## NbPtGa2 (No. 123)
ML-r2SCAN meta-GGA results
interband ε2 (0.75 eV): 31.5